Estimates for ideal, clean interfaces

ML-r2SCAN+rVV10 predicts that cubic NbN(100) grown on rhombohedral TlBiTe2(0001) (remark: this method failed a lab check: work of separation) has a work of separation of 0.55 J/m².